Machine-learning estimates, not calculations

With estimated HSE06, we obtain for the B_Hf-Lu_Hf complex in HfO2 (Pca21) a binding energy (attraction positive) for B_Hf(+1) + Lu_Hf(-1) → B_Hf–Lu_Hf(0) of 1.07 eV.
Calculations on I on O's site next to Si on Ga's site in crystalline InGaZnO4, with Ga and Zn ordered in rows with ML-predicted HSE06 yield a complex binding energy with E_F at mid-gap of -0.57 eV.